Estimated by a model fitted to DFT

3C-SiC (space group F-43m), Ta_i diffusion, net charge 0 by ML-estimated DFT (r2SCAN) => migration barrier 1.59 eV